* Cu2MnTe3 (P21/m): ML-DFT (r2SCAN) shear modulus 10.7 GPa
* GaAs0.5625P0.3125Sb0.125/Al0.625Ga0.375As0.625Sb0.375 (substrate: InP(001)): ML-HSE06 + spin-orbit coupling (remark: this method failed a lab check) electron barrier from the first layer into the second 0.59 eV